Surrogate-model predictions

## Pm-3m YAg(110) on P-4m2 HgCdTe2(100) [zincblende (110)]
ML-r2SCAN+rVV10 results
remark: this method failed a lab check: work of separation
work of separation: 1.78 J/m²

## SnS₂(0001) covered by CaCrO₄(100)
ML-r2SCAN+rVV10 results
work of separation: 0.27 J/m²

## LiZn(111) covered by LaCd(110)
ML-r2SCAN+rVV10 results
work of separation: 1.37 J/m²

## CaMg₂Sb₂(0001) covered by Mo₃Si(111)
ML-r2SCAN+rVV10 results
remark: this method failed a lab check: work of separation
work of separation: 2.05 J/m²

## Mo(110) covered by PtIn₂(111)
ML-r2SCAN+rVV10 results
work of separation: 2.68 J/m²

## P63/mmc Nb2AlC(10-10) on P63/mmc Tc(10-10)
ML-r2SCAN+rVV10 results
work of separation: 3.29 J/m²

## film of Pt₃Sn(111) on CaO(110) (rock salt type)
ML-r2SCAN+rVV10 results
remark: this method failed a lab check: a work of adhesion's change between two substrates
work of separation: 1.88 J/m²

## Nb₃Au(111) covered by Zr₂Se(010)
ML-r2SCAN+rVV10 results
work of separation: 3.33 J/m²